Please note that all values here are machine-learned estimates of the indicated method's results, not actual calculations or measurements. Some random noise has been added.

Here the neutral-pair binding energy for one Ge atom in place of a host Mo atom and substitutional Fe on the Mo site on neighbouring sites in single-layer molybdenum disulfide is given by ML-DFT-HSE06 as about 1.10 eV.
With ML-DFT-HSE06, the binding energy (neutral pair from neutral constituents, positive = bound) for the cobalt-manganese pair (Co_i–Mn_i) in cubic boron arsenide is about 0.8 eV.
For the binding energy (positive if they attract) (between neutral defects) of an arsenic–palladium defect pair (As_{O}–Pd_{Zr}) in zirconium orthosilicate (ZrSiO4) (I4_1/amd, no. 141), ML-DFT-HSE06 yields 3.8 eV.
For the fluorine-platinum pair (F<sub>i</sub>–Pt<sub>i</sub>) in Si<sub>2</sub>N<sub>2</sub>O (Cmc2<sub>1</sub>, No. 36), the association energy (isolated defects minus complex) for neutral defects expected from ML-DFT-HSE06 is about 4.9 eV.
Entry for a vacancy–Sn defect pair (V_Cu–Sn_Cu) in cuprite (dicopper oxide): ML-DFT-HSE06 binding energy (positive if they attract) (between neutral defects) = about 2.1 eV.
Entry for a Bi_{Ga}-Zr_{Ga} pair in zincblende GaP: ML-DFT-HSE06 binding energy (neutral pair from neutral constituents, > 0 is attractive) = 1.1 eV.
What does ML-DFT-HSE06 give for the association energy for neutral defects (positive = bound) of W on Ga's site next to interstitial Al in zinc-blende GaP (F-43m)? 1.8 eV.
Within ML-DFT-HSE06, the pair binding energy (positive if bound) for neutral pair from neutral constituents for a vacancy of Al next to Zr on Al's site in zinc-blende AlAs (F-43m) comes to 2.34 eV.
Evaluating the pair binding energy (neutral defects, energy cost of separating the pair) for a vacancy of O next to Pt on Zr's site in monoclinic ZrO2 (P21/c) with ML-DFT-HSE06 gives 4.8 eV.
What does ML-DFT-HSE06 give for the pair binding energy for neutral pair from neutral constituents (energy released on pairing) of O_{i}–Pd_{Ga} in zinc-blende gallium antimonide? 0.6 eV.
Turning to the W_i-Zn_i complex in wurtzite gallium nitride (P63mc), the ML-DFT-HSE06 pairing energy for neutral defects (positive = bound) amounts to 1.1 eV.
ML-DFT-HSE06 association energy (positive means attraction) for neutral pair from neutral constituents for a defect pair of Sn at the Ge position and a Ni interstitial in rutile germania: 0.6 eV.
The value we adopt for the ML-DFT-HSE06 association energy for neutral defects (energy released on pairing) of the (Hf<sub>i</sub> + Mo<sub>i</sub>) complex in baddeleyite (zirconium dioxide) is 0.1 eV.
The value we adopt for the ML-DFT-HSE06 association energy for neutral pair from neutral constituents (energy released on pairing) of a Br–Br defect pair (Br_S–Br_S) in 2H-MoS2 is 0.13 eV.
Estimated binding energy of the complex (neutral pair from neutral constituents, positive means attraction) for the Ba_N-Wᵢ associate in sinoite (Si₂N₂O) (ML-DFT-HSE06): about 4.7 eV.
The binding energy E<sub>b</sub> (energy released on pairing) for neutral pair from neutral constituents for W substituting for In complexed with Fe substituting for Ga (WIn–FeGa) in CuAu-I ordered In<sub>0.5</sub>Ga<sub>0.5</sub>As (P-4m2, an ordered alloy), according to ML-DFT-HSE06, is 0.71 eV.
